Q: What does ML-r2SCAN+rVV10 give for Sb(0001)/monolayer ZrSe₂?
A: The Wad (unrelaxed) is 0.27 J/m2.

Q: What does ML-DFT-HSE06 give for Al₆O₁₂SSr₄ (I4̄3m)?
A: The clamped-ion dielectric permittivity ε(∞) is 2.61.

Q: What does an ML model of a learned potential give for amorphous Ga₀.₂₆Ge₀.₃₉Te₀.₃₅?
A: The density is 5.08 g/cm3.

Q: What does ML-HSE06 + spin-orbit coupling give for the GaSb₀.₆₈₇₅As₀.₃₁₂₅/In₀.₈₇₅Al₀.₁₂₅As₀.₁₈₇₅P₀.₈₁₂₅ interface, pseudomorphic on In₀.₂₃₂Ga₀.₇₆₈As(001) (remark: this method failed a lab check)?
A: The conduction band offset (second layer relative to the first layer) is -0.29 eV.

Task: estimate the ML-DFT-r2SCAN result for B₆Ba₃HfTa (Pbam).
Answer: shear modulus 32.3 GPa

Q: What does ML-DFT-r2SCAN give for CIrRh₂Sc (Cmcm)?
A: The plasma energy is 3.64 eV.

Task: estimate the ML-r2SCAN+rVV10 with HSE06 band edges result for P6/mmm YGa₂(101̄1)/R3m ZrCl₂(0001) (remark: this method failed a lab check).
Answer: electron injection barrier 0.66 eV

Task: estimate the ML-r2SCAN+U result for Mg₃Mn₂O₅ (R3̄m).
Answer: hole effective mass 4.2 m₀

Task: estimate the ML-DFT-r2SCAN result for Mg6Sc5Ti7S24 (P-3m1).
Answer: mean κ_lat at 300 K with no phonon–isotope scattering (r2SCAN phonon BTE) 5.1 W/m-K

Task: estimate the ML-DFT-r2SCAN result for the (100) surface of Li7Pd (Im-3m).
Answer: surface energy γ 0.53 J/m2

Task: estimate the ML-r2SCAN with HSE06 band edges result for a N atom occupying a Se lattice site in FLaSe (P6₃/mmc) (at the defect's most favorable μ limit) (remark: further charges may be stable).
Answer: defect formation energy E^f for a mid-gap Fermi level 2.49 eV

Q: What does ML-r2SCAN+rVV10 give for Ga₁₄IrSrTa₇ (Cmcm)?
A: The compression modulus is 144 GPa.

Q: What does ML-r2SCAN+rVV10 with HSE06 band edges give for IrO₂(110)/monolayer antimonene (remark: this method failed a lab check)?
A: The electron injection barrier is 0.81 eV.

Q: What does an ML model of a dielectric-dependent hybrid + spin-orbit coupling give for the Na₀.₅K₀.₅NbO₃/Pb₀.₅Ba₀.₅SnO₃ interface, pseudomorphic on LaGaO₃(001) (remark: this method failed a lab check)?
A: The valence band offset (first layer relative to the second layer) is -0.30 eV.

Q: What does ML-r2SCAN+rVV10 with HSE06 band edges give for a La atom occupying a Rb lattice site in BrKORb₂ (P4/mmm) (remark: further charges may be stable)?
A: The acceptor ionization energy (0/-) is 2.26 eV.

Q: What does ML-DFT-r2SCAN give for Ni(BF4)2 (C2/c)?
A: The me* is 44 m₀.

Q: What does ML-DFT-r2SCAN give for amorphous Mo₀.₄₂Al₀.₃₂B₀.₂C₀.₀₆ (remark: a learned potential made the glass)?
A: The formation energy per atom is -0.04 eV/atom.

Q: What does ML-r2SCAN+rVV10 give for the K(110)–O-ended PdCoO₂(0001) interface (remark: this method failed a lab check)?
A: The separation work is 2.01 J/m2.

Task: estimate the ML-r2SCAN+rVV10 result for amorphous W₀.₃₈Hf₀.₂₉Ge₀.₂₃Sc₀.₁O₂.₃₃ (remark: a learned potential made the glass).
Answer: elastic modulus 59 GPa

Q: What does ML-DFT-HSE06 give for Al₃AuBa₂ (Fmmm)?
A: The estimated bandgap is 0.00 eV.

Q: What does ML-HSE06 + spin-orbit coupling give for the Al₀.₃₁₂₅In₀.₆₈₇₅As/InP₀.₅₆₂₅As₀.₄₃₇₅ interface, pseudomorphic on InP(001) (remark: this method failed a lab check)?
A: The valence band offset (first layer relative to the second layer) is 0.06 eV.

Task: estimate the ML-DFT-r2SCAN result for a Pb contact to AlGaN₂(0001̄).
Answer: interface energy per unit area 1.84 J/m2

Q: What does ML-r2SCAN+rVV10 give for AsSb₃Se₆ (Cmc2₁)?
A: The formation energy per atom is -0.17 eV/atom.

Task: estimate the ML-r2SCAN+rVV10 result for amorphous Ge₀.₄₁Te₀.₃₄Se₀.₂₅ (remark: a learned potential made the glass).
Answer: elastic modulus 23.7 GPa